Au2SrO4 in I41/a, no. 88, (110) slab, from the bulk band edges
functional: ML-HSE06
ionization potential: 6.83 eV

In2Ca5Se2S6 in P-3m1, no. 164, (11-20) slab, from the bulk band edges
functional: ML-HSE06
ionization potential: 5.26 eV

SrFe2Se2O6Rb2 in P21, no. 4, (101) slab, from the bulk band edges
functional: ML-r2SCAN
ionization potential: 4.15 eV

Ti5Ra4Si4O22 in C2/m, no. 12, (20-1) slab, from the bulk band edges
functional: ML-r2SCAN
ionization potential: 6.40 eV

CrGdSrO4 in I4mm, no. 107, (100) slab, from the bulk band edges
functional: ML-HSE06
ionization potential: 4.51 eV

mullite-type Al2Fe2Bi2O9, (010) slab, from the bulk band edges
functional: ML-HSE06
ionization potential: 6.38 eV

Zn5Te4O in Imm2, no. 44, (100) slab, from the bulk band edges
functional: ML-r²SCAN+rVV10
ionization potential: 5.19 eV

Y5O2NTe4 in C2/m, no. 12, (31-2) slab, from the bulk band edges
functional: ML-HSE06
ionization potential: 4.77 eV

TeOF2 in P21, (001) surface, from the bulk band edges
functional: ML-HSE06
ionization potential: 8.81 eV

InLaTeO6 in P-31c, no. 163, (10-12) slab, from the bulk band edges
functional: ML-HSE06
ionization potential: 8.22 eV

PdKPSe4 in I4/mcm, no. 140, (102) slab, from the bulk band edges
functional: ML-HSE06
ionization potential: 5.69 eV

Mo2HfO8 in Pmn21, no. 31, (230) slab, from the bulk band edges
functional: ML-r2SCAN
ionization potential: 9.31 eV

C8H10N2O7S in P-1, (12-2) surface, from the bulk band edges
functional: ML-HSE06
ionization potential: 7.03 eV

V2Sr2O7 in C2/m, no. 12, (021) slab, from the bulk band edges
functional: ML-HSE06
ionization potential: 8.14 eV

Sr3YAl3O9 in R-3, no. 148, (11-20) slab, from the bulk band edges
functional: ML-HSE06
ionization potential: 5.06 eV

Ni3Pd2O8 in P4332, (110) surface, from the bulk band edges
functional: ML-r2SCAN
ionization potential: 6.52 eV

CdHgTe2 in Pmn21, no. 31, (100) slab, from the bulk band edges
functional: ML-HSE06
ionization potential: 5.40 eV

Ag2Cr2O7 in P-1, (010) surface, from the bulk band edges
functional: ML-r2SCAN
ionization potential: 7.13 eV

columbite-type Ta2MnO6, (110) slab, from the bulk band edges
functional: ML-r2SCAN
ionization potential: 6.09 eV

CuYPbTe2S in Cmcm, no. 63, (001) slab, from the bulk band edges
functional: ML-HSE06
ionization potential: 4.87 eV

CdAsS2Cl in C2/m, no. 12, (20-1) slab, from the bulk band edges
functional: ML-HSE06
ionization potential: 6.56 eV

KLi2Se3H3 in P21/m, no. 11, (100) slab, from the bulk band edges
functional: ML-HSE06
ionization potential: 5.18 eV

In2Sr4S5 in R-3m, no. 166, (10-11) slab, from the bulk band edges
functional: ML-r2SCAN
ionization potential: 3.89 eV

KHg4Ga5S12 in P1, (001) surface, from the bulk band edges
functional: ML-HSE06
ionization potential: 6.06 eV

GdAs2O6 in C2/m, no. 12, (100) slab, from the bulk band edges
functional: ML-r²SCAN+U
ionization potential: 6.29 eV

H9C9NO3 in Pccm, no. 49, (102) slab, from the bulk band edges
functional: ML-HSE06
ionization potential: 6.09 eV

PbRe4Ca3RbK3O20 in P4/nmm, no. 129, (110) slab, from the bulk band edges
functional: ML-r2SCAN
ionization potential: 5.58 eV

Al3ScN4 in Cm, no. 8, (010) slab, from the bulk band edges
functional: ML-r2SCAN
ionization potential: 5.27 eV

Rb2Tl3PuO6 in C2/m, (111) surface, from the bulk band edges
functional: ML-r²SCAN+U
ionization potential: 4.18 eV

Mg4CsAs3 in P4/mmm, no. 123, (001) slab, from the bulk band edges
functional: ML-HSE06
ionization potential: 2.55 eV

Na2CuV2O4F6·2H2O in P21/c, (100) surface, from the bulk band edges
functional: ML-HSE06
ionization potential: 7.96 eV

K(AsF6)2 in P-1, (100) surface, from the bulk band edges
functional: ML-r²SCAN+rVV10
ionization potential: 10.58 eV